# Properties predicted by machine learning for possibly hypothetical materials (not calculations)

ML-DFT-r2SCAN run on potassium lithium aluminum oxide K2LiAlO3 in Cmme, temperature: 300 K finished: isotopically pure κph = 3.4 W m⁻¹ K⁻¹
ML-r2SCAN+rVV10 run on potassium lithium cadmium telluride KLiCdTe2 in P21/m finished: isotropic average of the lattice thermal conductivity tensor at room temperature without isotopic disorder (phonon Boltzmann equation, r2SCAN meta-GGA) = 0.93 W m⁻¹ K⁻¹
ML-r2SCAN+rVV10 run on strontium cadmium antimonide SrCd2Sb2 in P-3m1, temperature: 300 K finished: isotopically pure κph = 2.48 W m⁻¹ K⁻¹
ML-r2SCAN+rVV10 run on sodium potassium sulfide NaKS in Pnma, temperature: 300 K finished: isotopically pure κph = 2.21 W m⁻¹ K⁻¹